| compound | space group | case | functional | remark | result |
|---|---|---|---|---|---|
| dysprosium dihydride (111)/Ba5Nb4O15(0001) | - | - | ML-r2SCAN+rVV10 with HSE06 band edges | this method failed a lab check; 4f levels left out | Schottky barrier to the conduction band 0.4 eV |
| SrO | Fm-3m, cubic | S_{i} | an ML model of the study of a defect (r2SCAN, against HSE06's band edges) | further charges may be stable | defect formation energy at mid-gap under the most favorable growth conditions 4.2 eV |
| strontium(111)/niobium pentoxide (110) interface | - | - | ML-r2SCAN+rVV10 with HSE06 band edges | - | Schottky barrier to the conduction band 0.3 eV |
| magnesium cyanamide (01-12) on indium nitride (10-10) | - | - | ML-r2SCAN+rVV10 | this method failed a lab check | work of separation 0.8 J m-2 |